| Crystal | Space group | Functional | Rigidity modulus [GPa] |
|---|---|---|---|
| 3R-Y2Ni7 | - | ML-r²SCAN | 66 |
| monoclinic Mg26Cu6Ag11Pd3 | P21/m, No. 11 | ML-r²SCAN | 29.1 |
| triclinic Cs2HoNbSe2S2 | P-1, No. 2 | ML-r2SCAN+rVV10 | 22.2 |
| rhombohedral SrCaCuAl | R3m, No. 160 | ML-r²SCAN | 8.5 |